Task: estimate the ML-r2SCAN with HSE06 band edges result for RuSb on Ge(111) (remark: this method failed a lab check).
Answer: n-type Schottky barrier height 0.63 eV

Task: estimate the ML-r²SCAN result for Tl3InW2O12 (space group #99).
Answer: clamped-ion dielectric permittivity ε(∞) 5.92

Task: estimate the ML-r2SCAN+rVV10 result for R-3m Bi2Te3(0001) on R-3m Sb(0001) (remark: this method failed a lab check).
Answer: interface separation energy 0.34 J/m^2

Q: What does ML-r²SCAN give for Y6InSnRu2 (space group #69)?
A: The plasma energy ħω_p is 2.24 eV.

Task: estimate the ML-r2SCAN with hybrid band edges result for amorphous In0.7Ti0.3ON0.43 on top of 3C-SiC (remark: a learned potential made the glass; this method failed a lab check).
Answer: CBO (In0.7Ti0.3O1N0.43 − 3C-SiC) -0.48 eV

Q: What does ML-r2SCAN with HSE06 band edges give for a film of CrP2 on diamond(110) (remark: this method failed a lab check)?
A: The n-type Schottky barrier height is 4.11 eV.

Q: What does ML-r2SCAN with HSE06's shift give for amorphous Zn87Y13 oxide (remark: a learned potential made the glass; this method failed a lab check)?
A: The predicted Eg (Tauc) is 2.48 eV.

Task: estimate the ML-r2SCAN+rVV10 with HSE06 band edges result for the Ga2O3(010) (β-gallia structure)–V(110) interface.
Answer: n-type Schottky barrier height 0.40 eV

Task: estimate the ML-r²SCAN result for Ta3Se3S (space group #65).
Answer: intrinsic resistivity at 300 K 131 μΩ·cm

Task: estimate the ML-r2SCAN+rVV10 result for Sn3Ir2Se3 (space group #148).
Answer: B0 106 GPa

Task: estimate the ML-r²SCAN result for amorphous Si69Sc31 oxynitride with 37% N (remark: a learned potential made the glass).
Answer: predicted Eg including tail states 3.12 eV

Q: What does ML-r²SCAN give for a film of Ta2Ni on Ga2AsSb(001)?
A: The interfacial energy is 0.70 J/m^2.

Task: estimate the ML-r²SCAN result for amorphous tantalum silicon aluminum yttrium oxide (Ta0.29Si0.26Al0.23Y0.22O1.92) (remark: a learned potential made the glass).
Answer: per-atom formation energy -3.17 eV atom⁻¹

Q: What does ML-r²SCAN give for LaFe4Sb6P6 (space group #229)?
A: The shear modulus of elasticity is 95 GPa.

Task: estimate the ML-r2SCAN+rVV10 result for amorphous Ta85Hf15 oxide (remark: a learned potential made the glass).
Answer: Young's modulus (Y) 98 GPa

Q: What does ML-r²SCAN give for Ca2NiPt4Sb3 (space group #115)?
A: The predicted energy gap is 0.00 eV.

Task: estimate the ML-r²SCAN result for Ta3InB5 (space group #187).
Answer: shear modulus of elasticity 116 GPa

Task: estimate the ML-HSE result for LaY3S6 (space group P3m1).
Answer: predicted energy gap 2.48 eV

Task: estimate the ML-r2SCAN+rVV10 with HSE06 band edges result for A15 Nb3Te(100)/hexagonal InGaO3(10-12) (remark: this method failed a lab check).
Answer: n-type Schottky barrier height -0.28 eV

Task: estimate the ML-r2SCAN+rVV10 result for a-Ge-Se-Te-In (18 at.% Se, 15 at.% Te and 12 at.% In, balance Ge) (remark: a learned potential made the glass).
Answer: energy of formation ΔEf -0.03 eV atom⁻¹

Task: estimate the ML-r²SCAN result for Li2SnS3 (space group #225).
Answer: mh* 1.01 mₑ

Task: estimate the ML-r2SCAN+rVV10 with HSE06 band edges result for a hexagonal AlN(0001)A/orthorhombic MoO3(100) junction.
Answer: VBO (AlN − MoO3) 0.58 eV

Task: estimate the ML-r2SCAN with HSE06 band edges result for a film of Ta3B4 on 4H-SiC(0001) (remark: this method failed a lab check).
Answer: n-type Schottky barrier height 0.95 eV

Task: estimate the ML-r2SCAN+rVV10 result for cubic SrMg(110) on top of orthorhombic W2C(101) (remark: this method failed a lab check).
Answer: interface separation energy 2.63 J/m^2